Estimated by a model fitted to DFT

Within ML-HSE06, the B_C-F_C complex in 4H-SiC (remark: shallow levels aren't counted) is found to have a ε(+2/0) above the valence band maximum of 1.41 eV.

The 1NN complex of an interstitial N atom with the Si interstitial in α-quartz SiO2 was studied in ML-HSE06 (remark: shallow levels aren't counted), where its transition level above valence band (+2/+1) equals 0.7 eV.

An interstitial Cu atom adjacent to the As-on-O substitution in monoclinic HfO2 was studied in surrogate HSE06 (remark: shallow levels aren't counted), where its +1/0 thermodynamic level (from VBM) equals 2.6 eV.

Within ML-predicted HSE06, the Re-on-Ga substitution in the first coordination shell of the O_N substitutional defect in wurtzite GaN (remark: shallow levels aren't counted) is found to have a transition level above valence band (+1/0) of 2.32 eV.

Within ML-HSE06, a Mn_Zr substitution next to Y replacing a Zr atom in zircon, ZrSiO4 (remark: shallow levels aren't counted) is found to have a E(-2/-3) − E_VBM of 4.02 eV.

The C_Zr-Nb_Zr pair in monoclinic ZrO2 (P21/c) was studied in ML-estimated HSE06 (remark: shallow levels aren't counted), where its transition level above valence band (+1/-1) equals 3.95 eV.

The nearest-neighbour pair of Cl occupying one O site and substitutional Te on the O site in alpha-Al2O3 (R-3c) was studied in ML-HSE06 (remark: shallow levels aren't counted), where its transition level for +3/+2 relative to the VBM equals 1.42 eV.

Within estimated HSE06, the 1NN complex of interstitial Mn with substitutional Li on the In site in bixbyite In2O3 (Ia-3) (remark: shallow levels aren't counted) is found to have a position of the +1/0 level above the VBM of 2.41 eV.

Within ML-predicted HSE06 hybrid DFT, the complex formed by a boron substitutional and a vanadium substitutional in C (Fd-3m) (remark: shallow levels aren't counted) is found to have an ε(-1/0) − E<sub>v</sub> of 4.09 eV.

A S_O substitution paired with a Mn_i interstitial in tetragonal SrTiO3 was studied in estimated HSE06 (remark: shallow levels aren't counted), where its transition level for +7/+5 relative to the VBM equals 1.06 eV.

The Co_i-N_i complex in fluorite CaF2 was studied in ML-predicted HSE06 (remark: shallow levels aren't counted), where its ε(+3/+2) above the valence band maximum equals 2.37 eV.

Nb on W's site next to interstitial Cr in bulk 2H-WS2 was studied in ML-predicted HSE06 (remark: shallow levels aren't counted), where its thermodynamic +1/0 level above the valence band equals 1.15 eV.

Re occupying one Ge site as a nearest neighbour of substitutional B on the Ge site in diamond-cubic Ge (Fd-3m) was studied in ML-predicted HSE06 (remark: shallow levels aren't counted), where its location of ε(+2/+1) above the valence band edge equals 0.31 eV.

Within estimated HSE06, a single K interstitial and Sn substituting for Mg side by side in MgO (Fm-3m) (remark: shallow levels aren't counted) is found to have a ε(+1/0) referenced to the valence band edge of 5.92 eV.

The nearest-neighbour configuration of an extra Cu atom between lattice sites and the W_Mo substitutional defect in 2H-MoS2 was studied in estimated HSE06 (remark: shallow levels aren't counted), where its transition level for +1/0 relative to the VBM equals 1.17 eV.

A complex of the Ga vacancy and C at a site normally held by O at nearest-neighbour separation in monoclinic Ga2O3 was studied in estimated HSE06 (remark: shallow levels aren't counted), where its ε(+5/+4) referenced to the valence band edge equals 1.5 eV.

A F_i interstitial beside a selenium atom occupying a silicon site in diamond cubic Si (Fd-3m) was studied in estimated HSE06 (remark: shallow levels aren't counted), where its +1/0 level, VBM-referenced equals 1.11 eV.

Within ML-predicted HSE06, a complex of Sb occupying one Zn site and a single Al atom replacing In at nearest-neighbour separation in InGaZnO4 (P2/m) (an ordered alloy) (remark: shallow levels aren't counted) is found to have an energy of the +2/+1 transition above the valence band top of 2.1 eV.

Within ML-estimated HSE06, a complex of Te at a site normally held by O and a vacant Ti site at nearest-neighbour separation in anatase (TiO2) (remark: shallow levels aren't counted) is found to have a E(+2/+1) − E_VBM of 1.99 eV.

Within ML-estimated HSE06, O on the N site next to a Zn_Si substitution in β-Si3N4 (remark: shallow levels aren't counted) is found to have a transition level above valence band (-1/-3) of 5.46 eV.

The 1NN complex of the H interstitial with a single Li interstitial in orthorhombic Si2N2O was studied in ML-predicted HSE06 (remark: shallow levels aren't counted), where its energy of the +2/0 transition above the valence band top equals 2.65 eV.

Within estimated HSE06, the Mn_Al-Ta_Al pair in 2H-AlN (remark: shallow levels aren't counted) is found to have a transition level above valence band (+2/+1) of 1.19 eV.

Within ML-estimated HSE06, B on W's site next to Zn on W's site in 2H-WSe2 (P63/mmc) (remark: shallow levels aren't counted) is found to have a -2/-3 ionization level above the VBM of 1.17 eV.

The Si_Al-C_i complex in zinc-blende AlAs was studied in surrogate HSE06 (remark: shallow levels aren't counted), where its 0/-1 ionization level above the VBM equals 1.13 eV.